Machine-learning estimates, not calculations

Q: What does surrogate HSE06 give for Fe on Al's site next to a vacancy of Al in α-Al2O3 (R-3c)?
A: The energy lowering upon pairing, Fe_Al(+1) + v_Al(+2) → Fe_Al–v_Al(+3) is -0.23 eV.

Q: What does ML-predicted DFT-HSE06 give for a defect pair of a vanadium atom occupying a Si lattice site and a Na atom occupying a C lattice site in 4H-SiC (P6$_3$mc)?
A: The binding energy (energy cost of separating the pair) for neutral defects is 2.05 eV.

Q: What does ML-predicted HSE06 give for the first-neighbour pair formed by C at a site normally held by Ga and substitutional Hf on the Ga site in wurtzite GaN?
A: The pair binding energy for a Fermi level at mid-gap is 0.04 eV.

Q: What does estimated HSE06 give for a single S atom replacing Si and an extra Cr atom between lattice sites side by side in silicon?
A: The binding energy (positive if they attract) (S_Si(0) + Cr_i(+1) → S_Si–Cr_i(+1)) is 1.23 eV.